ML-r2SCAN gives rhombohedral ordered SrGa<sub>0.5</sub>Al<sub>0.5</sub> (R3m) a plasma frequency of 2.69 eV.
ML-r2SCAN predicts that trigonal ordered Al<sub>0.875</sub>In<sub>0.125</sub>Co (P3m1) has a plasma frequency of 3.11 eV.
ML-r2SCAN gives trigonal Y<sub>2</sub>MgZn<sub>6</sub> (P-3m1) a plasma frequency of 4.75 eV.
ML-r2SCAN gives ZrNb2Ir4As4 (Pm) a plasma frequency of 2.05 eV.
ML-r2SCAN gives monoclinic ScZrMnSi<sub>2</sub> (C2/m) a plasma frequency of 1.51 eV.
ML-r2SCAN predicts that BiGe4Te5 (R-3m) has a plasma frequency of 4.96 eV.
ML-r2SCAN gives hexagonal Mn<sub>2</sub>Co<sub>2</sub>GeAuC<sub>2</sub> (P-6m2) a plasma frequency of 2.52 eV.
ML-r2SCAN predicts that CeFe4Sn12 (No. 204) has a plasma frequency of 1.79 eV.